Surrogate-model predictions

| Formula | Case | Theory | Binding energy (positive if they attract) (Ge_W(-1) + Mo_W(0) → Ge_W–Mo_W(-1)) [eV] |
|---|---|---|---|
| 2H-tungsten disulphide | pair made of a germanium atom occupying a tungsten lattice site and a molybdenum atom occupying a tungsten lattice site | ML-estimated HSE06 | -0.15 |